Surrogate-model predictions

* Fm-3m Li3Sb(111) on F-43m InSb(111)A: estimated r2SCAN+rVV10 interface separation energy 1.1 J/m2